Machine-learning estimates, not calculations

| Formula | Method | Remark | Result |
|---|---|---|---|
| film of Pb(111) on Ni3N(11-21) | ML-estimated r2SCAN+rVV10 | - | work per unit area to separate the interface into two free surfaces 2.25 J m⁻² |
| film of PtGe2(110) on Ti3Ge(110) | ML-estimated r2SCAN+rVV10 | - | work per unit area to separate the interface into two free surfaces 2.61 J m⁻² |
| I4/mmm ZrH2(101) on Pnma SrCaGe(100) | ML-estimated r2SCAN+rVV10 | this method failed a lab check: work of separation | work per unit area to separate the interface into two free surfaces 0.74 J m⁻² |
| film of Ti4O5(101) on RbLaSe2(0001) | ML-estimated r2SCAN+rVV10 | this method failed a lab check: work of separation | work per unit area to separate the interface into two free surfaces 0.25 J m⁻² |
| interface between Ni(111) and SrO-terminated cubic perovskite-structured SrTiO3(001) | ML-estimated r2SCAN+rVV10 | this method failed a lab check: a work of adhesion's change between two substrates | reversible work per unit area to separate the interface into two free surfaces 1.09 J m⁻² |
| film of Zr5Si3(10-10) on AgInS2(110) | ML-estimated r2SCAN+rVV10 | this method failed a lab check: work of separation | work per unit area to separate the interface into two free surfaces 2.71 J m⁻² |
| film of Pd3S(001) on HfSe3(001) | ML-estimated r2SCAN+rVV10 | this method failed a lab check: work of separation | work per unit area to separate the interface into two free surfaces 1.37 J m⁻² |
| Pm-3m Ti3AlN(110) on Fm-3m Ba2MgWO6(110) | ML-estimated r2SCAN+rVV10 | this method failed a lab check: work of separation | work per unit area to separate the interface into two free surfaces 2.62 J m⁻² |
| F-43m InAs(100) on I-43m Ca4Al6O13(100) | ML-estimated r2SCAN+rVV10 | - | work per unit area to separate the interface into two free surfaces 0.84 J m⁻² |
| film of ZrRh3(100) on PdS(001) | ML-estimated r2SCAN+rVV10 | this method failed a lab check: work of separation | work per unit area to separate the interface into two free surfaces 3.25 J m⁻² |
| film of CuCl(110) on Ba2HfS4(001) | ML-estimated r2SCAN+rVV10 | - | work per unit area to separate the interface into two free surfaces 0.57 J m⁻² |
| film of Ti(10-10) on TaSe3(10-1) | ML-estimated r2SCAN+rVV10 | - | work per unit area to separate the interface into two free surfaces 2.65 J m⁻² |
| film of Hf2Ge(211) on K2MgH4(001) | ML-estimated r2SCAN+rVV10 | this method failed a lab check: work of separation | work per unit area to separate the interface into two free surfaces 0.7 J m⁻² |
| film of Ag2ZnSnS4(001) on HfSe3(001) | ML-estimated r2SCAN+rVV10 | - | work per unit area to separate the interface into two free surfaces 0.37 J m⁻² |
| film of PtSe2(0001) on Er(0001) | ML-estimated r2SCAN+rVV10 | - | work per unit area to separate the interface into two free surfaces 2.84 J m⁻² |
| film of Ba2In2O5(100) on cubic CdS(110) | ML-estimated r2SCAN+rVV10 | - | work per unit area to separate the interface into two free surfaces 1.56 J m⁻² |